# A fitted model's guesses for materials that may not exist (not first-principles results)

formula & space group & system & functional & remark & defect formation energy E^f for a mid-gap Fermi level [eV] \\
\hline
Zn2TeSe & P3m1 & interstitial Zn, in the growth that favours it most & ML-r2SCAN+rVV10 with HSE06 band edges & further charges may be stable & 1.94 \\